amorphous Ge<sub>0.34</sub>As<sub>0.33</sub>Te<sub>0.33</sub> by ML-r²SCAN (remark: a learned potential made the glass) -> static dielectric constant 23.5
amorphous Zr<sub>0.78</sub>N<sub>0.14</sub>Hf<sub>0.08</sub> (2.233 g/cc) by ML-r²SCAN (remark: a learned potential made the glass) -> static dielectric constant 17.3
amorphous Ga<sub>0.34</sub>Sn<sub>0.34</sub>In<sub>0.2</sub>Zn<sub>0.12</sub>O<sub>1.61</sub> by ML-r²SCAN (remark: a learned potential made the glass) -> static dielectric constant 14.1
amorphous Te<sub>0.56</sub>S<sub>0.35</sub>Ag<sub>0.09</sub> by ML-r²SCAN (remark: a learned potential made the glass) -> static dielectric constant 30.7